Rb3PaGe2Se6 [C2/m]
functional: ML-HSE06
estimated band gap: 2.18 eV

La(001) on LaOCl(001) (matlockite structure)
functional: ML-r2SCAN+rVV10
remark: this method failed a lab check
work of separation: 0.67 J/m²

AgLaTe2 [P-3m1]
functional: ML-r2SCANh
formation energy: -1.23 eV/atom

Cs3YCoCuSi2Au [Cmmm]
functional: ML-r2SCAN
shear modulus: 11.3 GPa

NiSb on an InGaAs2(001) substrate
functional: ML-r2SCAN
interface energy: 0.86 J/m²

BaSrZn2O2S2 [P3m1]
functional: ML-r2SCAN
electronic permittivity: 4.41

non-crystalline SiO2-TiO2-La2O3 (35.5 mol% TiO2 and 7.5 mol% La2O3, balance SiO2)
functional: an ML model of a learned potential
density: 3.37 g/cm³

HfTe2 contact to SnS monolayer
functional: ML-r2SCAN+rVV10
unrelaxed work of separation: 0.30 J/m²

Hf3O(11-20) surface [R-3c]
functional: ML-r2SCAN+rVV10
work function: 3.90 eV

non-crystalline Si0.75Ta0.25OxNy (N/(N+O) = 0.36)
functional: ML-r2SCAN with HSE06's shift
remark: a learned potential made the glass; this method failed a lab check
estimated Tauc gap: 3.78 eV

ordered PbSe0.25S0.75 [Pm]
functional: ML-r2SCAN+rVV10
remark: without LO-TO splitting
highest zone-center phonon: 242 cm-1

amorphous Zr36Si44Se20
functional: ML-r2SCAN+rVV10
remark: a learned potential made the glass
density: 5.02 g/cm³